Surrogate-model predictions

We ran surrogate hybrid DFT (HSE06) on a pair made of Cd substituting for Hf and the vanadium interstitial in baddeleyite-type hafnium dioxide and found that its E<sub>bind</sub> for (Cd<sub>Hf</sub>-vanadium<sub>i</sub>)<sup>2+</sup> formed from Cd<sub>Hf</sub><sup>-</sup> + vanadium<sub>i</sub><sup>3+</sup> (positive means attraction) is 1.49 eV.